Rough figures, taken from calculations and perturbed at random.

At the approximate r2SCAN level, the (2−/3−) defect level above the top of the valence band for a vacancy–vacancy defect pair (V_Mo–V_Mo) in 2H-MoS2 (remark: v_Mo–v_Mo(-3) may not be converged; v_Mo–v_Mo can rearrange into a lower defect) is 1.0 eV.
Note on a vacancy–boron defect pair (V_N–B_N) in h-BN (P6_3/mmc, no. 194) (remark: B_N–v_N(-1) has rearranged away from the named sites): acceptor ionization energy (0/−) with approximate PBE0 is 4.13 eV.
What does approximate r2SCAN give for the acceptor ionization energy (0/−) of a hydrogen–magnesium defect pair (H_i–Mg_Si) in beta-Si3N4? 0.46 eV.
In approximate PBE0, the (−/3−) defect level above the top of the valence band associated with an yttrium–silicon defect pair (Y_Zr–Si_Zr) in monoclinic ZrO2 (P2_1/c, no. 14) (remark: some electrons of Si_Zr–Y_Zr(-3) may be the host's own) is about 5.6 eV.
According to approximate r2SCAN, the (2−/3−) defect level above the top of the valence band for Si on Sb's site next to a vacancy of Ga in zinc-blende GaSb (F-43m) (remark: Si_Sb–v_Ga can rearrange into a lower defect) equals about 0.3 eV.
In this work, the acceptor ionization energy (0/−) for a boron–boron defect pair (B_Si–B_Si) in β-Si3N4 (P6_3/m, no. 176) (remark: the host may rearrange around B_Si–B_Si(0)) at the approximate HSE06 level is about 2.06 eV.
For Be on B's site next to a vacancy of B in BN (F-43m) (remark: Be_B–v_B can rearrange into a lower defect), the (−/2−) defect level above the top of the valence band expected from approximate HSE06 is 2.34 eV.
Note on a titanium–strontium defect pair (Ti_Hf–Sr_Hf) in m-HfO2: (2−/3−) defect level above the top of the valence band with approximate r2SCAN is about 3.70 eV.
The (4+/2+) defect level above the top of the valence band obtained with approximate PBE0 for N on O's site next to Y on Hf's site in HfO2 (Pca21) (remark: N_O–Y_Hf(+4) has rearranged away from the named sites; N_O–Y_Hf(+4) may not be converged) is 1.8 eV.
Within the approximate HSE06 approximation, the (+/−) defect level above the top of the valence band for an oxygen–fluorine defect pair (O_i–F_i) in zincblende Si0.5Ge0.5 (F-43m, no. 216, ordered alloy structure) takes the value 0.43 eV.
This section concerns the oxygen vacancy in wurtzite BeO (P6_3mc, no. 186), whose (+/0) defect level above the top of the valence band in approximate PBE0 is 4.69 eV.
For an oxygen–carbon defect pair (O_N–C_B) in BN (F-43m, no. 216), the approximate PBE0 acceptor ionization energy (0/−) is 6.57 eV.
